Surrogate-model predictions

Task: estimate the ML-estimated r2SCAN+rVV10 result for a cubic scandium trialuminide (100)/cubic LaPb<sub>3</sub>(110) junction.
Answer: W<sub>sep</sub> 1.6 J/m2

Q: What does ML-estimated r2SCAN+rVV10 give for bismuth(0001) on top of strontium oxide (110) (rock salt type) (remark: this method failed a lab check: a work of adhesion's change between two substrates)?
A: The W<sub>sep</sub> is 0.6 J/m2.

Task: estimate the ML-estimated r2SCAN+rVV10 result for P4/nmm HfSiS(001) on Pmmn Ag3Sn(001).
Answer: W<sub>sep</sub> 0.6 J/m2

Q: What does ML-estimated r2SCAN+rVV10 give for a monoclinic niobium triselenide (10-1)/orthorhombic CsS(101) junction (remark: this method failed a lab check: work of separation)?
A: The W<sub>sep</sub> is 0.3 J/m2.

Q: What does ML-estimated r2SCAN+rVV10 give for a cubic rhodium silicide (110)/hexagonal Pt<sub>2</sub>Ge(10-10) junction?
A: The W<sub>sep</sub> is 3.1 J/m2.

Task: estimate the ML-estimated r2SCAN+rVV10 result for lithium(110) on top of Co-terminated cobalt monosilicide (111) (FeSi type) (remark: this method has passed no lab check, and failed one on pairs that react).
Answer: W<sub>sep</sub> 2.3 J/m2

Q: What does ML-estimated r2SCAN+rVV10 give for a hexagonal lanthanum(0001)/trigonal lanthanum oxide (0001) junction (remark: this method failed a lab check: work of separation)?
A: The W<sub>sep</sub> is 1.4 J/m2.

Q: What does ML-estimated r2SCAN+rVV10 give for a tetragonal tin(101)/orthorhombic SrCaSi(101) junction (remark: this method failed a lab check: work of separation)?
A: The W<sub>sep</sub> is 1.5 J/m2.

Task: estimate the ML-estimated r2SCAN+rVV10 result for a rhombohedral trinickel diselenide (10-11)/tetragonal Nb<sub>5</sub>Te<sub>4</sub>(110) junction.
Answer: W<sub>sep</sub> 0.7 J/m2

Task: estimate the ML-estimated r2SCAN+rVV10 result for a cubic SrTl(111)/cubic platinum(110) junction.
Answer: W<sub>sep</sub> 3.2 J/m2

Q: What does ML-estimated r2SCAN+rVV10 give for a tetragonal Nb<sub>5</sub>Se<sub>4</sub>(110)/cubic rhodium silicide (110) junction?
A: The W<sub>sep</sub> is 1.3 J/m2.

Task: estimate the ML-estimated r2SCAN+rVV10 result for a monoclinic niobium ditelluride (20-1)/orthorhombic barium bromide (100) junction (remark: this method failed a lab check: work of separation).
Answer: W<sub>sep</sub> 0.3 J/m2

Q: What does ML-estimated r2SCAN+rVV10 give for Sc(0001) on B2O3(01−11) (trigonal boria structure) (remark: this method failed a lab check: a work of adhesion's change between two substrates)?
A: The W<sub>sep</sub> is 1.4 J/m2.

Task: estimate the ML-estimated r2SCAN+rVV10 result for I4/mcm Mo5Si3(101) on Fddd TiSi2(001).
Answer: W<sub>sep</sub> 3.9 J/m2

Q: What does ML-estimated r2SCAN+rVV10 give for a rhombohedral cuprous chromite (1-102)/orthorhombic ruthenium diarsenide (101) junction?
A: The W<sub>sep</sub> is 1.4 J/m2.

Q: What does ML-estimated r2SCAN+rVV10 give for a hexagonal strontium(0001)/hexagonal calcium monophosphide (10-10) junction (remark: this method failed a lab check: work of separation)?
A: The W<sub>sep</sub> is 1.3 J/m2.

Task: estimate the ML-estimated r2SCAN+rVV10 result for lanthanum(111) on top of hafnium disilicide (111) (C49 type) (remark: this method has passed no lab check, and failed one on pairs that react).
Answer: W<sub>sep</sub> 2.9 J/m2

Task: estimate the ML-estimated r2SCAN+rVV10 result for a tetragonal indium(001)/tungsten(111) (Im-3m) junction.
Answer: W<sub>sep</sub> 3 J/m2

Task: estimate the ML-estimated r2SCAN+rVV10 result for an orthorhombic red lead (110)/monoclinic neodymium phosphate (010) junction.
Answer: W<sub>sep</sub> 0.5 J/m2

Q: What does ML-estimated r2SCAN+rVV10 give for Pm-3m YbIn(110) on Cmcm BaZnOS(110) (remark: this method failed a lab check: work of separation)?
A: The W<sub>sep</sub> is 1.7 J/m2.

Task: estimate the ML-estimated r2SCAN+rVV10 result for a cubic Pd<sub>13</sub>Te<sub>3</sub>(100)/orthorhombic Pb<sub>2</sub>OClF(010) junction (remark: this method failed a lab check: work of separation).
Answer: W<sub>sep</sub> 0.8 J/m2

Q: What does ML-estimated r2SCAN+rVV10 give for Fm-3m NbC(100) on I4/mmm CaO2(001) (remark: this method failed a lab check: work of separation)?
A: The W<sub>sep</sub> is 1.6 J/m2.

Q: What does ML-estimated r2SCAN+rVV10 give for Fe(110) on V2C(111) (ζ-Fe2N structure) (remark: this method has passed no lab check, and failed one on pairs that react)?
A: The W<sub>sep</sub> is 4.3 J/m2.

Q: What does ML-estimated r2SCAN+rVV10 give for a hexagonal LaZn<sub>5</sub>(11-21)/orthorhombic Ta<sub>5</sub>B<sub>6</sub>(010) junction?
A: The W<sub>sep</sub> is 3.5 J/m2.